Estimates, from a fitted model

Columns: ML-estimated average volume per atom [Å³]; ML-estimated Debye temperature [K]
SrHo$_{2}$S$_{4}$ 24 285
Ce$_{2}$NdAsP$_{2}$ 26 285
Cr$_{2}$Cs$_{2}$SO$_{5}$F$_{2}$ 17.5 277
Cd2O3 (space group R-3) 13.3 316
GaH$_{14}$C$_{4}$O 9.6 267
Cu$_{0.64}$Cd$_{0.36}$O 11.5 313
RbMg4B3O9 11.1 553
TlCoHfAg$_{3}$ 17.5 205
AgH$_{7}$Ir$_{3}$S$_{2}$ 10.6 239
CoV$_{0.03}$BiAs$_{0.97}$O$_{5}$ 13.3 314
EuPrI$_{4}$ 39 126
H$_{10}$CdTa$_{3}$SCl$_{2}$O$_{2}$ 12.7 227
Nd$_{2}$C$_{2}$O$_{7}$ 12.3 412
Sb$_{2}$Te$_{4}$Ge$_{2}$S (space group R$\bar{3}$m) 28 191
Y$_{4}$O$_{7}$ 14.4 488
Na5AgZr2O7 13.7 416